Estimated by a model fitted to DFT

{"compound": "CsCl-type thorium monotelluride (110)/fcc aluminum(110) stack", "method": "ML-r²SCAN+rVV10", "W_sep [J/m2]": 1.75}
{"compound": "spinel magnesium scandium sulfide (110)/tetragonal AlInAs2(100) [zincblende (110)] stack", "method": "ML-r²SCAN+rVV10", "W_sep [J/m2]": 0.84}